formula & symmetry & method & visible light transmission (VLT) through a 10 nm film [%] \\
\hline
CsLa3Co4Sn2Ge7 & P63/mmc & ML-r2SCAN & 27.7 \\
Ca3In2Ga4 & C2/m, no. 12 & ML-r2SCAN & 16.9 \\
Ca3FeGe & P21/m, no. 11 & ML-r2SCAN & 32.2 \\
Cr2Ni9In & P4/mmm, no. 123 & ML-r2SCAN & 16.3 \\
FeLaGaAl & F-43m, no. 216 & ML-r2SCAN & 23.3 \\
NiTi4Au & P4/mmm, no. 123 & ML-r2SCAN & 18.1 \\
CaNb3Co2RhSe10 & P6322 & ML-r2SCAN & 38.7 \\
Ca4Y9Cu13Ni6Mo & Pmm2, no. 25 & ML-r2SCAN & 29.3 \\